Surrogate-model predictions for possibly hypothetical materials (not first-principles results).

Formula  Space group  Case  Method  Remark  (0/−1) thermodynamic transition level above the valence band edge [eV]
HAuO₂  P2₁/c, no. 14  oxygen vacancy (VO)  ML-DD-RSH-CAM  further charges may be stable  2.55
Li3BS3  Pnma  Fe on Li's site  ML-HSE06  further charges may be stable  4.04
Ba₂SrLi₆Cd₃As₆  P1, no. 1  lithium self-interstitial (Liᵢ)  ML-HSE06  further charges may be stable  1.45
BaSr₂O₃ (barium strontium oxide)  P-3m1, no. 164  substitutional nitrogen impurity at the oxygen site (NO)  ML-r²SCAN with HSE06 band edges  further charges may be stable  2.49